Approximate values from a learned model for real and hypothetical materials

We ran ML-r²SCAN+rVV10 with HSE06 band edges on Cd (0001)/wolframite-type InTaO4 (010) and found that its Schottky barrier Φn is 1.8 eV.

We ran ML-r²SCAN+rVV10 with HSE06 band edges on Mo(110) on Na2O(110) (antifluorite structure) and found that its Schottky barrier Φn is 0.1 eV.

We ran ML-r²SCAN+rVV10 with HSE06 band edges on Cd (0001)/andalusite-type Al2SiO5 (001) and found that its Schottky barrier Φn is 3.2 eV.

When K (110)/β-YF3-type YF3 (001) is calculated with ML-r²SCAN+rVV10 with HSE06 band edges, the Schottky barrier Φn is 2.3 eV.

We ran ML-r²SCAN+rVV10 with HSE06 band edges on Co (0001)/BaO-terminated cubic perovskite-type BaSnO3 (001) and found that its Schottky barrier Φn is -0.4 eV.

We ran ML-r²SCAN+rVV10 with HSE06 band edges on Ni (001)/B-type pentoxide-type Ta2O5 (111) and found that its Schottky barrier Φn is 1.1 eV.

We ran ML-r²SCAN+rVV10 with HSE06 band edges on CuAu (101)/antifluorite-type Na2O (110) and found that its Schottky barrier Φn is 1.2 eV.

When Zn (0001)/β-YF3-type YF3 (111) is calculated with ML-r²SCAN+rVV10 with HSE06 band edges, the Schottky barrier Φn is 4.0 eV.

We ran ML-r²SCAN+rVV10 with HSE06 band edges on Na (110)/TiO2 (101) (anatase type) and found that its Schottky barrier Φn is -0.1 eV.

When TiAl (101)/litharge-type PbO (001) is calculated with ML-r²SCAN+rVV10 with HSE06 band edges, the Schottky barrier Φn is 0.6 eV.

When Sb (0001)/orthorhombic perovskite-type CaSnO3 (001) is calculated with ML-r²SCAN+rVV10 with HSE06 band edges, the Schottky barrier Φn is 0.8 eV.

We ran ML-r²SCAN+rVV10 with HSE06 band edges on V (110)/BN (110) (zinc blende type) and found that its Schottky barrier Φn is 3.2 eV.

We ran ML-r²SCAN+rVV10 with HSE06 band edges on Pd (001)/C (111) (diamond type) and found that its Schottky barrier Φn is 3.9 eV.

When Pt (001)/calcite-type MgCO3 (10−14) is calculated with ML-r²SCAN+rVV10 with HSE06 band edges, the Schottky barrier Φn is 3.6 eV.

When W (110)/wurtzite-type GaN (10−10) is calculated with ML-r²SCAN+rVV10 with HSE06 band edges, the Schottky barrier Φn is 1.1 eV.

When Pd (111)/rock salt-type KCl (110) is calculated with ML-r²SCAN+rVV10 with HSE06 band edges, the Schottky barrier Φn is 3.1 eV.

We ran ML-r²SCAN+rVV10 with HSE06 band edges on Sn(100) on Y2SiO5(−111) (X2 oxyorthosilicate structure) and found that its Schottky barrier Φn is 2.9 eV.

When V (110)/BaO-terminated cubic perovskite-type BaZrO3 (001) is calculated with ML-r²SCAN+rVV10 with HSE06 band edges, the Schottky barrier Φn is 0.5 eV.

When Rh (111)/wurtzite-type ZnO (11−20) is calculated with ML-r²SCAN+rVV10 with HSE06 band edges, the Schottky barrier Φn is 0.4 eV.

We ran ML-r²SCAN+rVV10 with HSE06 band edges on Rh (001)/lithiophosphate-type Li3PO4 (110) and found that its Schottky barrier Φn is 4.7 eV.

We ran ML-r²SCAN+rVV10 with HSE06 band edges on Ni (111)/scheelite-type CaMoO4 (112) and found that its Schottky barrier Φn is 0.8 eV.

We ran ML-r²SCAN+rVV10 with HSE06 band edges on Ru (0001)/calcite-type MgCO3 (10−14) and found that its Schottky barrier Φn is 2.7 eV.

We ran ML-r²SCAN+rVV10 with HSE06 band edges on CuAu (101)/ZrO2 (110) (polar orthorhombic hafnia type) and found that its Schottky barrier Φn is 2.5 eV.

When Pd (111)/SiC (110) (zinc blende type) is calculated with ML-r²SCAN+rVV10 with HSE06 band edges, the Schottky barrier Φn is 0.9 eV.